At the ML-r²SCAN level, ZrRh2TlB in P4/mmm shows a 66 component of the elastic stiffness tensor in Voigt notation of 65.3 GPa.